Values estimated by a neural network for materials that may not exist (not simulated directly):

ML-r2SCAN and r2SCAN+rVV10 run on AsS2 (P-1) finished: ε(0) = 15.3
ML-r2SCAN meta-GGA run on Na10TaW2SbS16 (I-4) finished: heat of formation = -1.07 eV/atom
ML-HSE06+D3 run on CuMgS3 (C2/c) finished: predicted band gap Eg = 0.62 eV
an ML model of a dielectric-dependent hybrid + SOC run on Ca0.5Pb0.5GeO3–Ca0.5Pb0.5Hf0.5Ti0.5O3 heterointerface on a (001) Ca0.5Pb0.5Zr0.5Ge0.5O3 substrate (remark: this method failed a lab check) finished: barrier height for holes going from the first layer to the second layer = -0.39 eV
ML-r2SCAN+rVV10 run on Ta5Mn (C2/m) finished: bulk elastic modulus = 216 GPa
ML-HSE06 hybrid DFT run on CaBr2 (P42/mnm) finished: predicted band gap Eg = 5.72 eV
ML-r2SCAN+rVV10 run on KBiTe2 (R-3m), neutral V_{Bi}, Bi-rich chemical potentials finished: defect formation energy = 3.27 eV
ML-r2SCAN meta-GGA run on Fe3CaPt2 (C2/m), (10-1) facet finished: work function Φ = 3.60 eV
an ML model of the study of a defect (r2SCAN+rVV10, against HSE06's band edges) run on LiCaLuMgS4 (P2/m), Al_{i} (remark: further charges may be stable) finished: defect formation enthalpy at mid-gap EF under the growth conditions most favourable to the defect = 1.18 eV
ML-HSE06 + SOC run on ZnS0.3125Te0.6875/In0.1875Ga0.8125As0.0625P0.9375 on InP(001) (remark: this method failed a lab check) finished: barrier height for holes going from the first layer to the second layer = -0.10 eV
ML-r2SCAN+rVV10 run on Fm-3m NaF(100) on Fm-3m CaSe(100), fit 2 (remark: this method failed a lab check) finished: work of separation (WoS) = 0.34 J m⁻²
ML-r2SCAN meta-GGA run on NbPt2 on Si(001), with segregated Y finished: interface energy = -0.30 J m⁻²